Estimates for ideal, clean interfaces

surrogate r2SCAN+rVV10 predicts that the AlAs (100)/ScAl3C3 (0001) interface has a work of interfacial separation of 2.8 J m⁻².
surrogate r2SCAN+rVV10 predicts that Pnma Pd3B(010) on P63/mmc Re(0001) has a work of interfacial separation of 4 J m⁻².